KBaSr2Sc2W2O12 (P-4m2) / ML-DFT-r2SCAN / Drude plasma frequency: 2.44 eV
Mg2RhCu9 (P-1) / ML-DFT-r2SCAN / Drude plasma frequency: 5.02 eV
CuAuZnGa (F-43m) / ML-DFT-r2SCAN / Drude plasma frequency: 8.34 eV
tetragonal Ti4Ir3NiLa2 (P-4m2) / ML-DFT-r2SCAN / Drude plasma frequency: 2.91 eV
tetragonal Ga2TiHf (I41md) / ML-DFT-r2SCAN / Drude plasma frequency: 2.94 eV
hexagonal Cu6La2Si3 (P-62m) / ML-DFT-r2SCAN / Drude plasma frequency: 3.14 eV
monoclinic Nd2As3Se (P21/m) / ML-r2SCAN+rVV10 / Drude plasma frequency: 3.36 eV
orthorhombic In3RhY3 (Cmcm) / ML-DFT-r2SCAN / Drude plasma frequency: 2.97 eV
monoclinic Pt4Al3Ta9LaBa3 (C2) / ML-DFT-r2SCAN / unscreened plasma frequency ωp from the r²SCAN functional: 2.23 eV
monoclinic Ni11GaSc2AsP5 (C2) / ML-DFT-r2SCAN / Drude plasma frequency: 2.21 eV
La3V2ScTe6 (C2/m) / ML-r2SCAN+rVV10 / Drude plasma frequency: 1.42 eV
tetragonal Sn2Te (I41/amd) / ML-r2SCAN+rVV10 / Drude plasma frequency: 4.44 eV